# Properties predicted by machine learning for materials that may not exist (not simulated directly)

| Compound | Symmetry | Case | Functional | Result |
|---|---|---|---|---|
| lutetium orthoarsenate | I41/amd | - | ML-r²SCAN+rVV10 | direction-averaged phonon thermal conductivity of the isotopically pure crystal at 300 K from the Boltzmann transport equation with r2SCAN 11 W/(m·K) |
| HfRb2Te3 | P21/m | - | ML-r²SCAN | direction-averaged phonon thermal conductivity of the isotopically pure crystal at 300 K from the Boltzmann transport equation with r2SCAN 0.6 W/(m·K) |
| Li2BeCl4 | P-3m1 | - | ML-r²SCAN | direction-averaged phonon thermal conductivity of the isotopically pure crystal at 300 K from the Boltzmann transport equation with r2SCAN 1.6 W/(m·K) |
| InLiMn2Te4 | I-42m | 300 K | ML-r²SCAN+rVV10 | lattice thermal conductivity κ_pure of isotopically pure material 5 W/(m·K) |
| ordered Mg6Si2.5Ge2.5 | P3221 | 300 K | ML-r²SCAN | lattice thermal conductivity κ_pure of isotopically pure material 1.9 W/(m·K) |
| F6HgIP | P1 | 300 K | ML-r²SCAN+rVV10 | lattice thermal conductivity κ_pure of isotopically pure material 0.7 W/(m·K) |
| AcBa2F8Tl | I-4m2 | 300 K | ML-r²SCAN | lattice thermal conductivity κ_pure of isotopically pure material 1.6 W/(m·K) |
| CuO6PdW | C2/c | 300 K | ML-r²SCAN | lattice thermal conductivity κ_pure of isotopically pure material 7 W/(m·K) |
| Mg4SSe2Te | P-4m2 | - | ML-r²SCAN | direction-averaged phonon thermal conductivity of the isotopically pure crystal at 300 K from the Boltzmann transport equation with r2SCAN 11 W/(m·K) |
| Ba2InS6U | P21/c | temperature: 300 | ML-r²SCAN | direction-averaged phonon thermal conductivity of the isotopically pure crystal at 300 K from the Boltzmann transport equation with r2SCAN 1.3 W/(m·K) |
| LaSbSiO6 | P-31c | at 300 K | ML-r²SCAN | lattice thermal conductivity κ_pure of isotopically pure material 8 W/(m·K) |
| O6Rb2SbTa | Fm-3m | temperature: 300 | ML-r²SCAN | direction-averaged phonon thermal conductivity of the isotopically pure crystal at 300 K from the Boltzmann transport equation with r2SCAN 16 W/(m·K) |